Machine-learning estimates, not calculations

fcc Pt(100)/CsCl-type NdZn(110) junction / ML-predicted r2SCAN+rVV10 / ideal work of separation: 4.5 J m-2